Output of a DFT surrogate for real and hypothetical materials.

orthorhombic YVO$_4$ [Aem2, no. 39] | ML-r²SCAN with spin–orbit coupling | SOC-induced valence-band spin splitting: 0.02 meV
monoclinic Cs$_2$TiSi$_3$Ge$_3$O$_{15}$ [P2$_1$, no. 4] | ML-r²SCAN with spin–orbit coupling | SOC-induced valence-band spin splitting: 0.09 meV
monoclinic C$_{15}$H$_{16}$AuNO$_4$ [P2$_1$, no. 4] | ML-r²SCAN with spin–orbit coupling | SOC-induced valence-band spin splitting: 3.40 meV
tetragonal KLi$_2$TaSe$_4$ [P-42m, no. 111] | ML-r²SCAN with spin–orbit coupling | SOC-induced valence-band spin splitting: 0.05 meV
CsRbY2S4 [P-6m2] | ML-r²SCAN with spin–orbit coupling | SOC-induced valence-band spin splitting: 0.04 meV
monoclinic CuSeO$_2$ [P2/c, no. 13] | ML-r²SCAN with spin–orbit coupling | SOC-induced valence-band spin splitting: 0.00 meV
orthorhombic FrKCdH$_4$ [Cmcm, no. 63] | ML-r²SCAN with spin–orbit coupling | SOC-induced valence-band spin splitting: 0.00 meV
orthorhombic GaO(OH) [Pnma, no. 62] | ML-r²SCAN with spin–orbit coupling | SOC-induced valence-band spin splitting: 0.00 meV
tetragonal InTiNbO$_6$ [P4$_2$nm, no. 102] | ML-r²SCAN with spin–orbit coupling | SOC-induced valence-band spin splitting: 0.00 meV
cubic Rb$_2$CsAlCl$_6$ [Fm-3m, no. 225] | ML-r²SCAN with spin–orbit coupling | SOC-induced valence-band spin splitting: 0.00 meV
Rb2CrO4 [Pnma] | ML-r²SCAN with spin–orbit coupling | SOC-induced valence-band spin splitting: 0.00 meV
Rb2Tb2(SeO3)3F2 [Cm] | ML-r²SCAN with spin–orbit coupling | SOC-induced valence-band spin splitting: 0.28 meV